Estimates for ideal, clean interfaces

We ran ML-estimated r2SCAN+rVV10 on Pd2B(010) (Pnnm) grown on ZrO2(110) (P21/c) (remark: this method failed a lab check: work of separation) and found that its work of separation is 1.12 J/m². We ran ML-estimated r2SCAN+rVV10 on TmIn3(110) (Pm-3m) grown on Pt2Ge(10-11) (P-62m) and found that its work of separation is 3.17 J/m². We ran ML-estimated r2SCAN+rVV10 on Ti3Ge(101) (I-4) grown on MgGeN2(010) (Pna21) (remark: this method failed a lab check: work of separation) and found that its work of separation is 3.2 J/m². When P6/mmm YCo5(10-10) on Cmcm HfSi2(001) is calculated with ML-estimated r2SCAN+rVV10, the work of separation is 4.57 J/m². We ran ML-estimated r2SCAN+rVV10 on TaRu(101) (P4/mmm) grown on BaPd(111) (Cmcm) and found that its work of separation is 2.32 J/m². We ran ML-estimated r2SCAN+rVV10 on Nb6C5(110) (C2/m) grown on MnSb(10-10) (P63/mmc) and found that its work of separation is 2.32 J/m². We ran ML-estimated r2SCAN+rVV10 on Ta3B2(110) (P4/mbm) grown on Na3P(0001) (P63/mmc) (remark: this method failed a lab check: work of separation) and found that its work of separation is 1.68 J/m². We ran ML-estimated r2SCAN+rVV10 on AlF3(11-20) (R-3c) grown on BiInO3(010) (Pna21) and found that its work of separation is 1.19 J/m². When Nb3Si2(110) (P4/mbm) grown on CsAgO(110) (I4/m) is calculated with ML-estimated r2SCAN+rVV10 (remark: this method failed a lab check: work of separation), the work of separation is 1.62 J/m². When Hf2Si(001) (I4/mcm) grown on TaP(001) (I41md) is calculated with ML-estimated r2SCAN+rVV10, the work of separation is 5.21 J/m². When CaZrO3(100) (Pnma) grown on PdS2(001) (Pbca) is calculated with ML-estimated r2SCAN+rVV10, the work of separation is 0.47 J/m². We ran ML-estimated r2SCAN+rVV10 on Na2O(110) (Fm-3m) grown on Ag2BaS2(0001) (P-3m1) and found that its work of separation is 0.95 J/m². We ran ML-estimated r2SCAN+rVV10 on R-3m PtCoO2(0001) on R-3m TlBiS2(0001) (remark: this method failed a lab check: work of separation) and found that its work of separation is 1.33 J/m². When V3Sn(100) (Pm-3n) grown on Os(0001) (P63/mmc) is calculated with ML-estimated r2SCAN+rVV10, the work of separation is 4.67 J/m². When Co(110) (Fm-3m) grown on Gd2BiO2(001) (I4/mmm) is calculated with ML-estimated r2SCAN+rVV10, the work of separation is 2.87 J/m². When Co2Si(001) (Pnma) grown on Ti3Se4(10-10) (P63/m) is calculated with ML-estimated r2SCAN+rVV10, the work of separation is 2.45 J/m².